Estimates, from a fitted model

For each compound: ML-estimated highest zone-center phonon frequency [cm⁻¹]; ML-estimated melting point [kelvins]
Ag$_2$O$_5$, 868 661
PbSe$_{0.86}$S$_{0.14}$, 61.6 1288
As$_{0.005}$C$_{0.995}$Ti, 563 3332
BrFeO, 611 1016
Cs2LiFe(ON)6, 1636 679
CsAu$_{0.3}$Ag$_{0.7}$C$_2$, 2018 920
Ti$_3$Tl, 262 1628
C2Rb2Te, 1515 911